Estimated by a model fitted to DFT

Pnma PtGe(001) on P-6m2 WC(11-20) | ML-r2SCAN+rVV10 | work of separation 3.02 J/m²